Estimated by a model fitted to DFT

ML-r2SCAN+rVV10 run on hexagonal PtSb(101̄1)/tetragonal Pt₂Si(112) finished: work of interfacial separation = 2.22 J/m²
ML-r2SCAN+rVV10 run on Pm-3m LuPd(100) on Fm-3m TaN(100) finished: work of interfacial separation = 2.58 J/m²